Properties predicted by machine learning for possibly hypothetical materials (not first-principles results)

ML-r²SCAN run on Zr3Ga2 on ZnO(000-1) finished: specific interfacial energy = -4.11 J/m²
ML-r2SCAN+rVV10 run on Te2H18C14I2O3 [Cc] finished: hole effective mass = 4.4 m_e
ML-LDA run on triclinic MgY8NiS10 [P-1] finished: K_0 = 91 GPa
ML-r2SCAN+rVV10 with HSE06 band edges run on hexagonal GaS [P6_3/mmc], Cl on the S site, under the most favorable growth conditions for the defect (remark: further charges may be stable) finished: energy of defect formation with the Fermi level at the gap centre = 1.10 eV
ML-r2SCAN with HSE06 band edges run on SrSnO3 [I4/mcm], Sb on Sn's site (remark: further charges may be stable) finished: E(+/0) - E_VBM = 3.47 eV
ML-r2SCAN+U run on tetragonal CrTaNbO6 [P4_2nm] finished: E_f = -2.86 eV per atom
ML-r²SCAN run on orthorhombic Y3Pa3Ge2Si9 [Imm2], (001)-oriented surface finished: surface energy γ = 1.08 J/m²
ML-r2SCAN+rVV10 run on monolayer HfSe2 on PtTe finished: energy per unit area to separate the interface into unrelaxed slabs = 0.29 J/m²
ML-r2SCAN+rVV10 run on triclinic Fr8Cs4Sn3S9 [P1] finished: hole effective mass = 6.6 m_e
ML-HSE06 with spin-orbit coupling where it matters, averaged at 300 K, over all directions run on tetragonal Al5In5P6Se6 [P4_2/m], carriers: holes finished: avg. m_h* at the HSE06 level = 0.94 m_e
ML-r²SCAN run on tetragonal Ta3Nb4In [P4/mmm], (102)-oriented surface finished: electron work function = 4.12 eV
ML-r²SCAN run on rhombohedral Ru3Al [R-3c], (11-20)-oriented surface finished: surface energy γ = 2.33 J/m²